A fitted model's guesses (not simulated directly)

With ML-HSE06+SOC, we obtain for the AlSb/InₓGa₁₋ₓAs (x = 0.9375) interface on a (110) InAs substrate (remark: this method failed a lab check) a conduction band offset ΔEc (positive if lower in AlSb) of -1.4 eV.
With ML-r2SCAN and r2SCAN+rVV10, we obtain for Mo3SeBr7 (space group P3m1) a low-frequency dielectric constant of 6.1.